Estimated by a model fitted to DFT

With estimated r2SCAN+rVV10, we obtain for orthorhombic Pt3Ge2(001) on a face-centered cubic Pt(111) substrate a work of separation of 2.8 J/m².

With estimated r2SCAN+rVV10, we obtain for hexagonal MnSb(10-10) on a monoclinic NbSe3(001) substrate a work of separation of 0.8 J/m².

Calculations on hexagonal WC(10-11) on a monoclinic HfTe3(001) substrate with estimated r2SCAN+rVV10 yield a work of separation of 2 J/m².

Calculations on CrSi2-type NbGe2(10-10) on a hexagonal Hf(0001) substrate with estimated r2SCAN+rVV10 yield a work of separation of 3.8 J/m².

With estimated r2SCAN+rVV10, we obtain for Cmcm LaRh(010) on Pa-3 CuS2(110) a work of separation of 3.5 J/m².

Calculations on cubic Fe4N(100) on a B1 NaI(110) substrate with estimated r2SCAN+rVV10 (remark: this method failed a lab check: work of separation) yield a work of separation of 0.6 J/m².

With estimated r2SCAN+rVV10, we obtain for cubic Nb3Ge(100) on a monoclinic ScNbO4(110) substrate (remark: this method failed a lab check: work of separation) a work of separation of 2.4 J/m².

With estimated r2SCAN+rVV10, we obtain for a Ni(001) coating on V-terminated VB2(0001) (remark: this method has passed no lab check, and failed one on pairs that react) a work of separation of 5.7 J/m².

Calculations on I4/m Ti5Se4(100) on P6/mmm YSi2(11-20) with estimated r2SCAN+rVV10 yield a work of separation of 0.7 J/m².

With estimated r2SCAN+rVV10, we obtain for tetragonal Sn(110) on a body-centered cubic Ra(110) substrate a work of separation of 1.6 J/m².

Calculations on orthorhombic SrSn(010) on a cubic Cu3Au(111) substrate with estimated r2SCAN+rVV10 yield a work of separation of 1.5 J/m².

Calculations on cubic ZrC(100) on a NaCl-type NdS(100) substrate with estimated r2SCAN+rVV10 yield a work of separation of 1.2 J/m².